Machine-learning estimates, not calculations

We ran ML-HSE06 on a Cl interstitial paired with interstitial Na in wurtzite ZnO in P63mc and found that its charge-neutral pair binding energy is -0.25 eV.
We ran ML-HSE06 on the nearest-neighbour configuration of the N-on-O substitution and N at an interstitial site in monoclinic HfO2 and found that its binding energy (positive if they attract) (N_O(+4) + N_i(+2) → N_O–N_i(+6)) is -0.49 eV.
We ran surrogate HSE06 on an interstitial Co atom and Pd on the Si sublattice on neighbouring sites in zinc-blende SiGe in F-43m (an ordered alloy) and found that its reaction energy gain for Pd_Si(0) + Co_i(+1) → Pd_Si–Co_i(+1) is 0.43 eV.
When the Ba_Zr-La_Zr pair in monoclinic ZrO2 is calculated with ML-estimated HSE06, the binding energy of the pair in charge state +1 is 0.44 eV.
When Lu substituting for Ga paired with Si substituting for Ga at nearest-neighbour distance in wurtzite GaN in P63mc is calculated with estimated HSE06, the complex binding energy for total charge +1 is 0.12 eV.
When Sn on Si's site next to interstitial Li in β-Si3N4 in P63/m is calculated with ML-predicted HSE06, the equilibrium binding energy at the conduction band's bottom is 0.22 eV.
We ran ML-predicted HSE06 on a N interstitial beside a vacant Al site in wurtzite AlN (remark: shallow levels aren't counted) and found that its energy of the +1/0 transition above the valence band top is 1.67 eV.
When one F atom in an interstitial position paired with the C-on-O substitution at nearest-neighbour distance in alpha-Al2O3 in R-3c is calculated with ML-estimated HSE06, the complex binding energy for total charge -3 is -0.14 eV.
When interstitial Si diffusion in Ga2O3 in C2/m (β-phase, charge +2) is calculated with ML-estimated r2SCAN, the rate-limiting migration barrier is 1.03 eV.
We ran surrogate HSE06 on the 1NN complex of a vacancy on the Y sublattice with the Cu-on-Y substitution in cubic Y2O3 in Ia-3 (remark: shallow levels aren't counted) and found that its transition level below conduction band (-4/-5) is 1.93 eV.
When Ge on Si's site next to interstitial Co in 3C-SiC is calculated with ML-estimated HSE06, the binding energy for all-neutral constituents is -0.05 eV.
We ran estimated HSE06 on a nearest-neighbor pair of an extra, interstitial O atom and Sn at an Al site in zinc-blende AlAs and found that its defect-pair binding energy for Sn_Al(+1) + O_i(0) → Sn_Al–O_i(+1) is 0 eV.
When Mg at a site normally held by Zn in the first coordination shell of a single Si atom replacing Se in zinc-blende ZnSe is calculated with estimated HSE06, the binding energy with pair and constituents neutral is 0.14 eV.
We ran surrogate r2SCAN on the interstitial W atom [+1] in SnO2 (rutile) and found that its energy barrier for diffusion (excluding formation) is 1.3 eV.
We ran estimated HSE06 on a substitutional vanadium impurity adjacent to the vacancy in C in Fd-3m (remark: shallow levels aren't counted) and found that its triple acceptor level (2-/3-) above E_v is 5.14 eV.
We ran ML-r2SCAN on Bi substituting Ag and migrating via a Ag vacancy in Ag in Fm-3m (fcc) and found that its migration barrier is 0.72 eV.